# A fitted model's guesses for possibly hypothetical materials (not calculations)

ML-r²SCAN run on trigonal SnZn₂SbAs (P3m1, trigonal) finished: reflectance (650 nm) = 50.5 %
ML-r²SCAN run on hexagonal CaIr₃GaGe (P6̄m2, hexagonal) finished: reflectance (650 nm) = 64.7 %
ML-r²SCAN run on Y6Nb11As2P6 (P-1) finished: reflectance (650 nm) = 50.5 %
ML-r²SCAN run on monoclinic CuRhTe₄ (P2/m, monoclinic) finished: reflectance (650 nm) = 59.5 %
ML-r²SCAN run on tetragonal RhNi₄In₅ (P4/mmm, tetragonal) finished: reflectance (650 nm) = 44.4 %
ML-r²SCAN run on trigonal Ba₂Sc₃ZnNi₆Sn₄ (P3m1, trigonal) finished: reflectance (650 nm) = 49.0 %
ML-r²SCAN run on cubic Sr₃Pd₆Ga₂ (Im3̄m, cubic) finished: reflectance (650 nm) = 53.2 %
ML-r²SCAN run on tetragonal YScAl₂ (P4/mmm, tetragonal) finished: reflectance (650 nm) = 60.4 %